Approximate values: calculated results with some random noise added.

For reference, the approximate HSE06 pairing energy for neutral defects (positive if bound) for zinc-site lithium complexed with a hydrogen interstitial defect in ZnO (zinc monoxide) (remark: a level of Li_Zn(0) may be missing; Li_Zn probably holds its hole too weakly here) is about 3.4 eV.
This section concerns the Sc-on-Al or Sc-on-Ga substitutional defect at the interface of Al0.5Ga0.5As on (001) GaAs (1.56×10¹⁴ cm⁻²), whose band offset shift (Al0.5Ga0.5As − GaAs) in approximate r2SCAN is about 0.00 eV.
The valence-band offset (bottom layer minus the top layer) that approximate r2SCAN+rVV10 with HSE06 band edges assigns to monolayer SrFI stacked on monolayer W0.5Mo0.5S2 (remark: this method failed a lab check: barrier for holes) is about 1.07 eV.
The approximate r2SCAN number for the highest TS energy among impurity hops of migration of the Ta_{Zr}–Vac_{Zr} pair in monoclinic zirconium(IV) oxide (P21/c, monoclinic, q=-3) is 3.09 eV.
Going by approximate HSE06, the pairing energy for neutral defects (positive if bound) for gallium-site indium complexed with a lithium interstitial defect in β-gallium sesquioxide (C2/m, monoclinic) should be 0.0 eV.
The approximate r2SCAN (VASP, relaxed, k points: 4) result for the change in n-type Schottky barrier height of substitutional Ga on Si site 1 (3 Ge and 1 Si neighbors) in layer 3 of the a-Ti0.50(Si,Ge)0.50/Si0.5Ge0.5 interface (sample 17) is 0.66 eV.
Entry for Sn_Si at the a-Ni0.50Si0.50/Si contact (sample 2, plane 2, site 4, neighbours: 1 Ni, 4 Si): approximate r2SCAN (VASP, relaxed) segregation energy ΔE_seg vs. bulk = 0.1 eV.
The approximate LDA (VASP, on a learned potential's structure, mesh ang: 32) per-defect segregation energy for Ir Σ11(113) GB + Si_Ir at the loose site is about -0.20 eV.
Q: What is the approximate r2SCAN dopant energy at the interface relative to that in bulk Si0.25Ge0.75 for aluminum replacing germanium or silicon at the interface between the Ge layer and the Si0.25Ge0.75(001) substrate (0.79×10¹⁴ cm⁻²) (remark: the alloy is an ordered stand-in)? A: about -0.17 eV.
Question: For the Mo Σ5(310) GB with two C interstitials (sites 1 and 2) in a 2× supercell, what is the per-defect segregation energy in approximate LDA (Quantum ESPRESSO, on a learned potential's structure, mesh ang: 32)? Answer: -2.0 eV.
Going by approximate HSE06 + SOC, the valence-band offset (first layer minus the second layer) for a Sn0.09375Si0.90625/Ge heterostructure, strained to Si0.3125Ge0.6875 (001) should be about -0.6 eV.
Result for a Ni3Al electrode on HfO2 (remark: a learned potential made the glass), approximate r2SCAN level, unrelaxed work of separation: 2.2 J m-2.
The approximate HSE06 result for the pairing energy for Ga_{Zr} (q = -1) + Si_{Zr} (q = -2) ⇌ (Ga_{Zr}–Si_{Zr}) (q = -3) (positive if bound) of Ga on Zr's site next to Si on Zr's site in monoclinic ZrO2 (P21/c) (remark: some electrons of Ga_Zr–Si_Zr(-3) may be the host's own; the host may rearrange around Ga_Zr–Si_Zr(-3); some electrons of Si_Zr(-2) may be the host's own) is 0.04 eV.
